InxGa1−xAs (x = 0.5625)/InxAl1−xP (x = 0.9375) on a (001) GaSb substrate
functional: ML-HSE06 with spin–orbit coupling
remark: this method failed a lab check
conduction band offset (In0.9375Al0.0625P relative to In0.5625Ga0.4375As): 0.5 eV

Si1−xGex (x = 0.34375)/Ge on a (001) Si0.75Ge0.25 substrate
functional: ML-HSE06 with spin–orbit coupling
remark: this method failed a lab check
conduction band offset (Ge relative to Si0.65625Ge0.34375): 0.3 eV

MgS1−xSex (x = 0.0625)/Al0.9375Ga0.0625As0.3125Sb0.6875 on a (001) Si0.40625Ge0.59375 substrate
functional: ML-HSE06 with spin–orbit coupling
remark: this method failed a lab check
conduction band offset (Al0.9375Ga0.0625As0.3125Sb0.6875 relative to MgS0.9375Se0.0625): -0.2 eV

CdS/In0.875Al0.0625Ga0.0625P on GaAs(001)
functional: ML-HSE06 with spin–orbit coupling
remark: this method failed a lab check
conduction band offset (In0.875Al0.0625Ga0.0625P relative to CdS): 0.5 eV